# Approximate values from a learned model for real and hypothetical materials (not calculations)

KSr2BiSi2O8 in No. 2 by ML-HSE06 hybrid DFT → estimated band gap Eg 5.10 eV
Ga4GeSb2Te in I-42m by ML-QSGW → estimated band gap Eg 1.06 eV
CaPbO2 in No. 74 by ML-HSE06 hybrid DFT → estimated band gap Eg 2.12 eV
C18H17ClO2S in P-1 by ML-HSE06 hybrid DFT → estimated band gap Eg 4.01 eV
FrRb2TlBr6 in R3 by ML-HSE06 hybrid DFT → estimated band gap Eg 2.81 eV
paraelectric LaGeBO5 by ML-HSE06 hybrid DFT → estimated band gap Eg 6.12 eV
ordered Cs1.2Na1.8AgS2O8 in No. 143 by ML-HSE06 hybrid DFT → estimated band gap Eg 4.34 eV
AgAsSe3Br3Cl3 in C2/m by ML-HSE06 hybrid DFT → estimated band gap Eg 1.47 eV
Cd3BaO4 in No. 62 by ML-HSE06 hybrid DFT → estimated band gap Eg 1.69 eV
CsRb2Ag3Te2O in No. 194 by ML-HSE06 hybrid DFT → estimated band gap Eg 1.60 eV
ordered K1.5Na0.5NpTe3 in No. 12 by ML-HSE06 hybrid DFT → estimated band gap Eg 1.54 eV
K2TaPt7P3 in No. 119 by ML-HSE06 hybrid DFT → estimated band gap Eg 0.00 eV
CsCr3S3 in P63/m by ML-HSE06 hybrid DFT → estimated band gap Eg 1.97 eV
Cu2Sc2O5 in No. 33 by ML-HSE06 hybrid DFT → estimated band gap Eg 3.58 eV
W4O11 in Pnma by ML-HSE06 hybrid DFT → estimated band gap Eg 0.00 eV
Cu4BeTe5 in No. 82 by ML-HSEsol → estimated band gap Eg 0.00 eV